# Learned estimates of DFT results (not simulated directly)

We ran ML-r2SCAN+rVV10 on the Ca3SnO (110)/Ba4Ta2O9 (10-12) interface and found that its interface dipole is 1.24 eV. We ran ML-r2SCAN+rVV10 on P4/nmm WO3(001) on Pnma Sb2Se3(101) and found that its interface dipole is 0.70 eV. We ran ML-r2SCAN+rVV10 on the CaF2 (111)/PbS (111) interface and found that its interface dipole is -0.05 eV. We ran ML-r2SCAN+rVV10 on the Co2Si (001)/InP (110) interface and found that its interface dipole is 0.25 eV. We ran ML-r2SCAN+rVV10 on Fm-3m Al(110) on Pnma YCuS2(100) and found that its interface dipole is -0.26 eV. When I4mm Pb2ZrTiO6(110) [perovskite (100)] on R-3c TeO3(01-12) is calculated with ML-r2SCAN+rVV10, the interface dipole is -2.87 eV. When the BaGeF6 (11-20)/Bi2In4S9 (001) interface is calculated with ML-r2SCAN+rVV10, the interface dipole is -0.26 eV. We ran ML-r2SCAN+rVV10 on Pnma NdBO3(011) on P63/mmc BN(0001) and found that its interface dipole is 0.22 eV. When the BaAu2O4 (100)/monoclinic HfZrO4 (102) [ferroelectric hafnia (210)] interface, fit 3 is calculated with ML-r2SCAN+rVV10, the interface dipole is 0.20 eV. We ran ML-r2SCAN+rVV10 on the Pb (111)/MgO (100) interface, fit 2 and found that its interface dipole is 0.55 eV. We ran ML-r2SCAN+rVV10 on the CdCl2 (0001)/KNdS2 (10-14) interface and found that its interface dipole is -0.14 eV. When the ScAl3 (100)/GeF2 (101) interface is calculated with ML-r2SCAN+rVV10, the interface dipole is -0.34 eV.